CrF2S (space group Pca2_1, No. 29) was studied in ML-HSE, where its clamped-ion dielectric permittivity ε(∞) equals 4.27.

Within ML-r²SCANh, NaO2Pm (space group R-3m, No. 166) is found to have a clamped-ion dielectric permittivity ε(∞) of 3.38.

Within ML-HSE, F16Mn3Ra4Zn (space group P2_1, No. 4) is found to have a clamped-ion dielectric permittivity ε(∞) of 2.38.

Within ML-r²SCAN, LiMg7N7OSr4 (space group P3m1, No. 156) is found to have an electronic part of the relative permittivity at the r²SCAN level of 5.06.